{"formula": "K3SbO4", "sg": "C2/m", "case": "(010) surface", "xc": "ML-r²SCAN+rVV10", "VBM depth below vacuum [eV]": 3.59}
{"formula": "TiSiSnO6", "sg": "P21/c", "case": "(100) surface", "xc": "ML-r²SCAN+rVV10", "VBM depth below vacuum [eV]": 8.22}
{"formula": "Y3InPb2Se4S4 (011) surface", "sg": "Cccm", "xc": "ML-r²SCAN+rVV10", "VBM depth below vacuum [eV]": 5.63}
{"formula": "Sr3(PO4)2 (0001) surface", "sg": "R-3m", "xc": "ML-r2SCAN meta-GGA", "VBM depth below vacuum [eV]": 4.53}
{"formula": "Zn2SnSiN4 (11-1) surface", "sg": "Pc", "xc": "ML-r²SCAN+rVV10", "VBM depth below vacuum [eV]": 5.26}
{"formula": "Tl2InAlTe4", "sg": "I-42m", "case": "(001) surface", "xc": "ML-r2SCAN meta-GGA", "VBM depth below vacuum [eV]": 4.84}
{"formula": "MgCdB2O5 (1-11) surface", "sg": "P-1", "xc": "ML-r2SCAN meta-GGA", "VBM depth below vacuum [eV]": 6.47}
{"formula": "AlSiSe (0001) surface", "sg": "R-3m", "xc": "ML-r²SCAN+D4", "VBM depth below vacuum [eV]": 5.10}